a-Ge0.6Hf0.4O2/4H-SiC interface | ML-r²SCAN with hybrid band edges (remark: a learned potential made the glass; this method failed a lab check) | conduction band offset (Ge0.6Hf0.4O2 minus 4H-SiC) 0.46 eV